According to ML-PBEsol+U, PbMoF₆ in P-1 has a static dielectric constant of 17.2.
According to ML-r²SCAN, Ga₃Bi₅Te₃SeO₂₀ in P-31c has a static dielectric constant of 33.7.
At the ML-HSE level, Mg₉Y₂O₁₂ in C2/m shows a static dielectric constant of 16.4.
According to ML-r2SCAN and HSE06, ordered Na₁.₅Li₀.₅TiO₃ in C2/m has a static dielectric constant of 24.0.
According to ML-r²SCAN, NdInO₃ in Pm-3m has a static dielectric constant of 78.
At the ML-r2SCAN and r2SCAN+rVV10 level, HfGeTe₄ in Cmc2₁ shows a static dielectric constant of 16.7.
According to ML-r2SCAN and r2SCAN+rVV10, FrTbMgS₃ in P3m1 has a static dielectric constant of 10.1.
According to ML-r²SCAN, ThHfSnO₆ in Pna2₁ has a static dielectric constant of 19.2.
At the ML-r2SCAN+rVV10 level, La2TiO5 in Cmc21 shows a static dielectric constant of 19.2.
At the ML-r2SCAN and r2SCAN+rVV10 level, In(BrO₃)₃ in R-3 shows a static dielectric constant of 7.4.
According to ML-r²SCAN, Sr₃ScSb₃ in P2₁/c has a static dielectric constant of 15.5.
According to ML-HSE, BaDy₂Te₄ in I4₁/amd has a static dielectric constant of 14.7.
At the ML-r2SCAN+rVV10 and PBEsol+U level, ZnMn₃Te₄ in P-4m2 shows a static dielectric constant of 9.5.
According to ML-r2SCAN and r2SCAN+rVV10, SbOI in Pnma has a static dielectric constant of 50.4.
According to ML-r²SCAN, Ca2TiSnO6 in R3 has a static dielectric constant of 21.7.
According to ML-r²SCAN, CaGeSeO₆ in P-6c2 has a static dielectric constant of 9.2.
At the ML-r²SCAN level, KNa₃TcO₅ in C2/m shows a static dielectric constant of 10.4.
At the ML-PBEsol+U level, Hf₂TiCu₃F₁₈ in C2/c shows a static dielectric constant of 8.9.
At the ML-r2SCAN and HSE06 level, CaCoF₅ in C2/c shows a static dielectric constant of 6.9.
According to ML-r2SCAN and r2SCAN+rVV10, ordered Al₁.₆In₂.₄AgBiSe₈ in P-1 has a static dielectric constant of 16.4.
At the ML-r2SCAN+rVV10 and HSE06 level, Sr₂Nb₃VF₂₄ in P312 shows a static dielectric constant of 6.6.
According to ML-r²SCAN, Sr₂YF₇ in P2₁/c has a static dielectric constant of 8.6.
At the ML-r2SCAN+U and HSE06 level, Ca3Mn2Ag4Mo3F30 in P-1 shows a static dielectric constant of 6.9.
At the ML-r²SCAN level, Ba₂Cu₂TeSF₂ in P4mm shows a static dielectric constant of 13.4.
According to ML-r²SCAN, PoO₂ in Pbca has a static dielectric constant of 47.2.
According to ML-r2SCAN+U and PBEsol+U, FeIn₂S₄ in I4₁/amd has a static dielectric constant of 13.9.
At the ML-r2SCAN+U, with HSE06's ε∞ level, CoSnTa₂O₈ in Immm shows a static dielectric constant of 38.5.
According to ML-r²SCAN, AgCoGeS₄ in Imma has a static dielectric constant of 14.5.
According to ML-r2SCAN and r2SCAN+rVV10, BaCuScTeSe₂ in Cmcm has a static dielectric constant of 19.2.
At the ML-r2SCAN0 level, La5Y11O24 in P1 shows a static dielectric constant of 13.5.
According to ML-r2SCAN+U and HSE06, TlFeNbO6 in P42nm has a static dielectric constant of 44.5.
At the ML-r2SCANh level, Rb₃Ti₃CdFe₂Se₁₀ in I-42m shows a static dielectric constant of 10.3.